Neural-network predictions for possibly hypothetical materials

Formula, Symmetry, System, Theory, Diffusion energy barrier [eV]
LiY2ZrON3, "R3m, #160", "migration of the O vacancy, ion charge: 1, path: the easiest", ML-HSE06 on a learned potential's paths, 1.97
BiTe12Pd15Rh2, "Pnma, #62", "Rh_i diffusion, path: the easiest", ML-r2SCAN on a learned potential's paths, 0.77
B2Ti2O7, "Fddd, #70", "migration of the B vacancy, ion charge: 3, path: the easiest", ML-r2SCAN on a learned potential's paths, 1.88
K2TeCl4, P4/mmm, "K migration by the interstitial mechanism, charge: 1, path: the easiest", ML-HSE06 on a learned potential's paths, 0.30